All results below come from a machine-learned surrogate that estimates what the named method would give; none is a calculation or measurement. Some random noise has been added.

Method: ML-estimated HSE06; property: interstitial-to-cluster binding energy; structure: an extra Ag atom between lattice sites bound to the AsV cluster in Si (Fd-3m) (remark: all defects neutral); value: 4.34 eV.
The separation energy per unit area (after relaxation, impurity kept on the side that minimizes the energy) that ML-estimated r2SCAN+rVV10 assigns to an overlayer of Rh(001) on CaTiO3(100) (orthorhombic perovskite structure) with 6.1 atoms/nm² of Cl at the buried interface (remark: this method failed a lab check: a work of adhesion's change between two substrates) is 0.63 J/m2.
ML-estimated r2SCAN | Cl at an interstitial site sitting between the amorphous La0.9Ga0.1O1.5 film and the SiGe(001) surface (remark: an idealized interface; a learned potential made the glass) | segregation energy | about -3.4 eV
As for a vacancy with three C on neighbouring lattice sites in germanium with an extra vanadium atom between lattice sites attached, the interstitial binding energy (relative to the existing neutral cluster and a distant neutral interstitial, positive if bound) with ML-estimated HSE06 comes out at about 4.80 eV.
Next is the nearest-neighbour configuration of an extra W atom between lattice sites and substitutional Ti in Ge (remark: all defects neutral), where ML-estimated HSE06 puts the defect-pair binding energy at 1.4 eV.
The ML-estimated HSE06 functional places the complex binding energy (sum of the two neutral formation energies minus that of the neutral pair) for Pd occupying one Si site next to a single O interstitial in Si at about 0.6 eV.
Here the interfacial work of separation (both surfaces relaxed, impurity retained by the one that binds it more strongly) for a layer of Ba(110) on a substrate of rock salt-type TiC(110) with 2.50 ML of F sandwiched between them (remark: not checked against measurements) is given by ML-estimated r2SCAN as about 1.2 J/m².
For Zn at a site normally held by Al directly beside the V_La defect in LaAlO3 (R-3c), the neutral binding energy (referenced to the two isolated neutral defects, positive if pairing is favoured) at the ML-estimated HSE06 level of theory is about -1.16 eV.
The total binding energy for the vacancy-dopant cluster SMg2V in germanium (remark: all defects neutral), according to ML-estimated HSE06, is 4.8 eV.
For Hf occupying one Mo site adjacent to Ni at a site normally held by Mo in monolayer MoS2, the ML-estimated HSE06 pair stabilization energy (energy saved by combining two neutral defects into a neutral complex) is 0.2 eV.
